Estimated by a model fitted to DFT

| compound | functional | remark | work of separation [J/m²] |
|---|---|---|---|
| Im-3m Cr(110) on P21/c XeF4(10-2) | estimated r²SCAN+rVV10 | this method failed a lab check: work of separation | 8.09 |
| P6$_3$/mmc MoS$_2$ (0001) on top of P6$_3$mc AlN (11$\bar{2}$0) | estimated r²SCAN+rVV10 | - | 0.4 |
| P4mm PbTiO$_3$ (100) on top of I4/mmm Tb$_2$O$_2$Te (103) | estimated r²SCAN+rVV10 | - | 1.73 |
| Cmmm CdUO$_4$ (010) on top of R$\bar{3}$c AlF$_3$ (01$\bar{1}$2) | estimated r²SCAN+rVV10 | - | 0.66 |
| Fm$\bar{3}$m CdF$_2$ (111) on top of Fm$\bar{3}$m LiBr (100) | estimated r²SCAN+rVV10 | - | 0.4 |
| Fm$\bar{3}$m CoSi$_2$ (111) on top of R$\bar{3}$m RbLuSe$_2$ (10$\bar{1}$4) | estimated r²SCAN+rVV10 | this method failed a lab check: work of separation | 0.64 |
| P6/mmm ScB$_2$ (10$\bar{1}$1) on top of Pmmn Cu$_3$Sn (021) | estimated r²SCAN+rVV10 | - | 2.64 |
| molybdenum disilicide-structured MoSi$_2$ (101)/Fe (110) interface | estimated r²SCAN+rVV10 | this method has passed no lab check, and failed one on pairs that react | 4.13 |
| Cmcm ScSi(001) on Pnma BaCu2S2(100) | estimated r²SCAN+rVV10 | this method failed a lab check: work of separation | 2.71 |
| Fd$\bar{3}$m Si (111) on top of F$\bar{4}$3m CdTe (110) | estimated r²SCAN+rVV10 | - | 1.38 |
| Pm$\bar{3}$m PrHg (100) on top of Pnma GeSe (001) | estimated r²SCAN+rVV10 | this method failed a lab check: work of separation | 2.66 |
| Pa$\bar{3}$ RuTe$_2$ (110) on top of Fm$\bar{3}$m CeO$_2$ (110) | estimated r²SCAN+rVV10 | - | 0.84 |
| P4/mmm TiAlN$_2$ (001) [rock salt (100)] on top of Pm$\bar{3}$m Sc$_3$InN (100) | estimated r²SCAN+rVV10 | - | 2.27 |
| Pnma SrRuO3(010) on Fm-3m SrPo(100) | estimated r²SCAN+rVV10 | this method failed a lab check: work of separation | 1.24 |
| Sr(111) on NiSi2(111) (fluorite structure) | estimated r²SCAN+rVV10 | this method has passed no lab check, and failed one on pairs that react | 2.03 |
| P4/nmm InBi (001) on top of Fm$\bar{3}$m Fe$_3$Si (111) | estimated r²SCAN+rVV10 | - | 1.84 |
| P6$_3$/mmc MgMoN$_2$ (10$\bar{1}$2) on top of Ima2 Sr$_2$In$_2$O$_5$ (100) | estimated r²SCAN+rVV10 | - | 2.05 |
| Pm$\bar{3}$m YZn (100) on top of Cmce Ta$_3$I$_7$ (001) | estimated r²SCAN+rVV10 | this method failed a lab check: work of separation | 0.87 |
| Fm$\bar{3}$m CaO (100) on top of Fm$\bar{3}$m PbS (100) | estimated r²SCAN+rVV10 | - | 0.5 |
| Pm$\bar{3}$m RuAl (111) on top of R$\bar{3}$m PdCoO$_2$ (01$\bar{1}$5) | estimated r²SCAN+rVV10 | - | 3.7 |
| Imma BaAg2(011) on I41/amd TiO2(101) | estimated r²SCAN+rVV10 | this method failed a lab check: work of separation | 1.03 |
| P6$_3$/mmc Os (10$\bar{1}$1) on top of I4/mmm Cs$_2$HgO$_2$ (110) | estimated r²SCAN+rVV10 | this method failed a lab check: work of separation | 1.58 |
| Pm$\bar{3}$m NdCd (100) on top of Fd$\bar{3}$m LaNi$_2$ (111) | estimated r²SCAN+rVV10 | - | 2.45 |
| R-3m Y2C(0001) on P-3m1 Ta2C(01-11) | estimated r²SCAN+rVV10 | - | 2.63 |